crystal	space group	case	functional	lattice thermal conductivity without isotope scattering [W/(m·K)]
Ba2TePb3SeS4	P21/c	at 300 K	ML-r2SCAN+rVV10	0.72